At the ML-r2SCAN+rVV10 level, a-Bi2O3-BaO-Ta2O5-TiO2 (molar ratio 32.6:34.1:15.6:17.8) (remark: a learned potential made the glass) shows a ΔEf of -2.4 eV/atom.
At the ML-r²SCAN level, amorphous Ca48La52 (remark: a learned potential made the glass) shows a ΔEf of 0.1 eV/atom.
According to ML-r2SCAN+rVV10, a-WO3-Ga2O3-In2O3 (molar ratio 75.8:12.4:11.8) (remark: a learned potential made the glass) has a ΔEf of -2.1 eV/atom.
At the ML-r2SCAN+rVV10 level, a-HfO2-ZrO2-Al2O3 (molar ratio 70.3:21.6:8.1) (remark: a learned potential made the glass) shows a ΔEf of -3.6 eV/atom.
At the ML-r2SCAN+rVV10 level, amorphous Nb81Sr10B9 oxynitride with 37% N (remark: a learned potential made the glass) shows a ΔEf of -2.2 eV/atom.
According to ML-r2SCAN+rVV10, a-Se93Si7 (remark: a learned potential made the glass) has a ΔEf of 0.0 eV/atom.
According to ML-r2SCAN+rVV10, a-Se66Ga26Te8 (remark: a learned potential made the glass) has a ΔEf of -0.3 eV/atom.
According to ML-r2SCAN+rVV10, amorphous Sn61Sr39 oxide (remark: a learned potential made the glass) has a ΔEf of -2.2 eV/atom.
At the ML-r2SCAN+rVV10 level, a-Ta2O5-SrO (molar ratio 44.9:55.1) (remark: a learned potential made the glass) shows a ΔEf of -3.2 eV/atom.
At the ML-r2SCAN+rVV10 level, a-Al2O3-SiO2-ZrO2 (molar ratio 36.1:40.8:23.1) (remark: a learned potential made the glass) shows a ΔEf of -3.2 eV/atom.
According to ML-r2SCAN+rVV10, a-Se55Sb16S15Hf14 (remark: a learned potential made the glass) has a ΔEf of -0.6 eV/atom.
According to ML-r2SCAN+rVV10, a-Si0.55In0.45O1.12N0.44 (remark: a learned potential made the glass) has a ΔEf of -2.0 eV/atom.